Within ML-r2SCAN+rVV10, NbW2MoTe8 in Pmm2 is found to have a R at λ = 633 nm of 40 %.
orthorhombic Sc4Mn5P2 in Pbam was studied in ML-r2SCAN, where its absorption cross section per unit volume of a small sphere in water from 700 to 1350 nm equals 5.5 μm²/μm³.
monoclinic La2Zn2CuP4Au in Cm was studied in ML-r2SCAN, where its atomization energy per atom equals 4.0 eV/atom.
Within ML-r2SCAN, MgHf3Ga2As18 in P21/m is found to have an average volume per atom of 22 Å³/atom.
Within ML-r2SCAN, monoclinic Mg7Mn17O24 in Pm is found to have an elastic constant C12 of 103 GPa.
Within ML-r2SCAN, PtNi2 in Immm is found to have a vibrational Helmholtz energy A_vib at 100 K of 28 meV/atom.
Within ML-r2SCAN, CeMgPt in P-62m is found to have a magnetic polarization J of 0.20 T.
Within ML-r2SCAN+rVV10 shifted to the HSE06 gap, Ca8Ge7CO24 in P-1 is found to have an Abbe number Vd of 48.
Within ML-r2SCAN, tetragonal SiAl in P4/mmm is found to have an atomization energy per atom of 3.9 eV/atom.
monoclinic La2Mg3Ga3Ni2Ag2 in P2 was studied in ML-r2SCAN, where its R at λ = 650 nm equals 57 %.
tetragonal La5Zn2Sn in I4/mcm was studied in ML-r2SCAN, where its ρ equals 6.3 g cm⁻³.
Within ML-HSE06, monoclinic CsSc3O5 in P21/m is found to have an estimated minimum direct band gap with spin-orbit coupling of 5.3 eV.
Li2NaIrCl6 in Fm-3m was studied in ML-HSE06, where its estimated minimum direct band gap with spin-orbit coupling equals 3.5 eV.
Within ML-r2SCAN, Ca4Ir3C5 in C2/m is found to have an estimated energy gap including spin-orbit interaction of 0.0 eV.
Fe7TaGa24O48 in P1 was studied in ML-r2SCAN, where its magnetic moment per atom equals 0.08 μB per atom.
monoclinic SiBr3 in C2/m was studied in ML-r2SCAN+rVV10, where its K/μ equals 1.6.
Within ML-r2SCAN with HSE06 band edges, Ho on Zn's site in ZnInGaO4 in Cmcm (remark: further charges may be stable; 4f levels left out) is found to have a (+/0) level's depth below the conduction band minimum of 0.0 eV.
Ba3In2As4 in Pnnm was studied in ML-r2SCAN+rVV10, where its electron effective mass along [001] equals 0.11 m₀.
Within ML-r2SCAN+U, Sc4CoO8 in P1 is found to have a separation between the lowest conduction band and the next one of the same spin of 0.1 eV.
Sn on C's site in Sc4C3 in I-43d (in the growth that favours it most) was studied in ML-r2SCAN with HSE06 band edges (remark: further charges may be stable), where its formation energy in the 0 charge state with the Fermi level at the valence band maximum equals 3.7 eV.
Within ML-r2SCAN with HSE06 band edges, the VNi2Ga/AlN(000-1) contact (remark: this method failed a lab check) is found to have a barrier height ΦBp of 3.0 eV.
Within ML-r2SCAN, tetragonal Zn2AuAl2 in P4/mbm is found to have a lowest plasmon energy of 13 eV.
Within ML-r2SCAN+U shifted to the HSE06 gap, monoclinic Mg2NiTa2O8 in C2/c is found to have an Abbe number Vd of 38.
Sc3Pt8Sn4 in Cm was studied in ML-r2SCAN, where its atomization energy per atom equals 5.6 eV/atom.